Estimated by a model fitted to DFT

4H-SiC, boron at a carbon site paired with a tellurium atom occupying a carbon site by ML-estimated HSE06 (remark: shallow levels aren't counted) -> thermodynamic +1/-1 level above the valence band 2.74 eV